A fitted model's guesses for real and hypothetical materials

Calculations on tetragonal PrOBr(001) on tetragonal NdOBr(001) with ML-r2SCAN+rVV10 with HSE06 band edges (remark: 4f levels left out) yield a valence-band edge of PrOBr above that of NdOBr of -0.01 eV. With ML-r2SCAN+rVV10 with HSE06 band edges, we obtain for hexagonal MoS2(0001) on rhombohedral Bi2Te3(0001) a valence-band edge of MoS2 above that of Bi2Te3 of -0.29 eV. With ML-r2SCAN+rVV10 with HSE06 band edges, we obtain for hexagonal Si3N4(10-10) on orthorhombic CaZrO3(001) a valence-band edge of Si3N4 above that of CaZrO3 of 1.99 eV. Calculations on rhombohedral CrCl3(0001) on cubic CaTe(100) with ML-r2SCAN+rVV10 with HSE06 band edges yield a valence-band edge of CrCl3 above that of CaTe of -3.41 eV. Calculations on tetragonal NiF2(100) on rhombohedral Al2O3(0001), fit 2 with ML-r2SCAN+rVV10 with HSE06 band edges yield a valence-band edge of NiF2 above that of Al2O3 of -1.38 eV. With ML-r2SCAN+rVV10 with HSE06 band edges, we obtain for P2/c MgWO4(010) on I-42d MgGeAs2(110), fit 3 a valence-band edge of MgWO4 above that of MgGeAs2 of -3.53 eV. With ML-r2SCAN+rVV10 with HSE06 band edges, we obtain for orthorhombic ZnSb(010) on cubic GaAs(110) a valence-band edge of ZnSb above that of GaAs of 0.33 eV. Calculations on rhombohedral NaHF2(01-12) on cubic Ga(100), fit 2 with ML-r2SCAN+rVV10 with HSE06 band edges yield a valence-band edge of NaHF2 above that of Ga of -5.92 eV. Calculations on cubic ScPdSb(110) on trigonal CaMg2N2(0001) with ML-r2SCAN+rVV10 with HSE06 band edges yield a valence-band edge of ScPdSb above that of CaMg2N2 of 1.31 eV. With ML-r2SCAN+rVV10 with HSE06 band edges, we obtain for Fm-3m CaO(100) on Cmce Ba5Sb4(100), fit 2 a valence-band edge of CaO above that of Ba5Sb4 of -1.79 eV. With ML-r2SCAN+rVV10 with HSE06 band edges, we obtain for Pmc21 AlGaN2(100) [wurtzite (11-20)] on Fm-3m NaF(100) a valence-band edge of AlGaN2 above that of NaF of 5.12 eV. Calculations on rhombohedral MoS2(0001) on monoclinic ZrS3(001) with ML-r2SCAN+rVV10 with HSE06 band edges yield a valence-band edge of MoS2 above that of ZrS3 of 1.00 eV. With ML-r2SCAN+rVV10 with HSE06 band edges, we obtain for monoclinic XeF3(10-1) on orthorhombic AlInN2(010) [wurtzite (10-10)] a valence-band edge of XeF3 above that of AlInN2 of -1.03 eV. Calculations on α-BiNbO4(010) on hexagonal Ba4Ta2O9(0001) with ML-r2SCAN+rVV10 with HSE06 band edges yield a valence-band edge of BiNbO4 above that of Ba4Ta2O9 of 0.08 eV. Calculations on F-43m AlSb(110) on Fd-3m Ge(111), fit 2 with ML-r2SCAN+rVV10 with HSE06 band edges yield a valence-band edge of AlSb above that of Ge of -0.74 eV. With ML-r2SCAN+rVV10 with HSE06 band edges, we obtain for Pnma Sr3SiO(010) on I41/a HfGeO4(001) a valence-band edge of Sr3SiO above that of HfGeO4 of 5.24 eV. With ML-r2SCAN+rVV10 with HSE06 band edges, we obtain for R-3m SmSI(0001) on I-42d AgAlS2(101) (remark: 4f levels left out) a valence-band edge of SmSI above that of AgAlS2 of -0.30 eV. With ML-r2SCAN+rVV10 with HSE06 band edges, we obtain for pyrite-type RuTe2(100) on hexagonal MoSe2(0001), fit 2 a valence-band edge of RuTe2 above that of MoSe2 of -0.29 eV. Calculations on trigonal HfS2(0001) on zircon-type YVO4(110) with ML-r2SCAN+rVV10 with HSE06 band edges yield a valence-band edge of HfS2 above that of YVO4 of 2.02 eV. Calculations on cubic Na2S(111) on orthorhombic SrCO3(100) with ML-r2SCAN+rVV10 with HSE06 band edges yield a valence-band edge of Na2S above that of SrCO3 of 2.06 eV. With ML-r2SCAN+rVV10 with HSE06 band edges, we obtain for cubic SnTe(100) on tetragonal Cu2ZnGeSe4(101) a valence-band edge of SnTe above that of Cu2ZnGeSe4 of 0.78 eV. With ML-r2SCAN+rVV10 with HSE06 band edges, we obtain for tetragonal GeO2(100) on enargite Cu3AsS4(110) a valence-band edge of GeO2 above that of Cu3AsS4 of -3.27 eV. Calculations on hexagonal WS2(0001) on cubic InSb(110) with ML-r2SCAN+rVV10 with HSE06 band edges yield a valence-band edge of WS2 above that of InSb of -0.77 eV. With ML-r2SCAN+rVV10 with HSE06 band edges, we obtain for monoclinic Cu2SiS3(010) on rock-salt MgO(100) a valence-band edge of Cu2SiS3 above that of MgO of 1.49 eV.